Estimated by a model fitted to DFT

cubic Y2O3 [Ia-3], substitutional Hf on the Y site adjacent to an interstitial Mn atom by ML-predicted HSE06 => Fermi-level-dependent binding energy at mid-gap -0.03 eV
hexagonal La2O3, B_La-In_La pair by estimated HSE06 (remark: shallow levels aren't counted) => -2/-4 level, VBM-referenced 4.8 eV
monoclinic HfO2, Mo_Hf-Si_Hf pair by ML-HSE06 => binding energy (positive if they attract) (between neutral defects) 0.1 eV
Ga2O3, +4 state of W on interstitial sites, β-phase by surrogate r2SCAN => energy barrier for diffusion (excluding formation) 1.38 eV
C [Fd-3m], Ag on C's site next to Sn on C's site by ML-estimated HSE06 => complex binding energy with E_F at mid-gap 3.34 eV
2H-MoS2 [P63/mmc], nearest-neighbor pair of selenium replacing a sulfur atom and boron replacing a molybdenum atom by ML-predicted HSE06 (remark: shallow levels aren't counted) => 0/-1 ionization level above the VBM 0.21 eV
zinc-blende GaAs [F-43m], Ni atom occupying a Ga site next to P in place of one Ga atom by ML-predicted HSE06 => neutral-state association energy 1.05 eV
zinc-blende InP, 0 state of C_P–V_P pair by ML-estimated r2SCAN => activation energy for migration 2.21 eV